Output of a DFT surrogate (not simulated directly):

[ML-r2SCAN and r2SCAN+rVV10] Sr3In2As4 in No. 15: ion-clamped dielectric constant = 9
[ML-r²SCAN] ZnAl2GeN4 in No. 111: ε_elec from r2SCAN = 4.8
[ML-r²SCAN] (11-20)-oriented Ga2MoN4 surface in No. 148: ionisation energy = 5.7 eV
[ML-r²SCAN] (001)-oriented Y2Be2ZrO7 surface in No. 113, from the bulk band edges: ionisation energy = 5.3 eV